ML estimates for known or invented materials (not calculations).

crystal, space group, functional, remark, result
Ge3Te2Cl2, I213, ML-r²SCAN+rVV10, without LO-TO splitting, top zone-centre optical mode 218 1/cm
Ba6RhPt, Amm2, ML-r²SCAN+rVV10, -, K_0 13.8 GPa
Zn2AlO2N, Cmc21, ML-DFT (r2SCAN), -, static ε_r 8.4
glassy Te0.47Ge0.2Ag0.17Se0.16, -, ML-r²SCAN+rVV10, a learned potential made the glass, tensile modulus 28.5 GPa
"Pm-3m ScAl3(100) on I41md TaP(103), fit 2", -, ML-r²SCAN+rVV10, this method failed a lab check, work of separation 2.43 J/m²
Hg0.0625Mg0.9375Te/Hg0.625Zn0.375Te on CdS0.1875Te0.8125(110), -, ML-HSE06+SOC, this method failed a lab check, CBO (Hg0.625Zn0.375Te − Hg0.0625Mg0.9375Te) -1.41 eV
amorphous Al40B32Si28 oxide, -, ML-r²SCAN with HSE06's shift, a learned potential made the glass; this method failed a lab check, predicted E_g (Tauc) 6.78 eV
InMnWO6, Cc, ML-r²SCAN+U, without LO-TO splitting, top zone-centre optical mode 858 1/cm